ML-r2SCAN with HSE06 band edges gives the PdH–Si(001) interface, with Ir segregated at the interface (remark: this method failed a lab check) a φ_Bn of 0.6 eV.